Y2Hf3Zr6In4 [I4/mmm]; ML-DFT-r2SCAN; minimum plasma frequency: 1.97 eV
Ni₂₆Mn₃Ge₂Se₇ [No. 76]; ML-HSE06+D3; estimated band gap including spin-orbit coupling: 0.25 eV
YMg2Pt [Cmcm]; ML-DFT-r2SCAN; interband ε2 at 0.75 eV: 48.3
MnGd₂O₅ [No. 63]; ML-r²SCAN shifted to the HSE06 gap; direct absorption edge (α = 1 μm⁻¹): 3.02 eV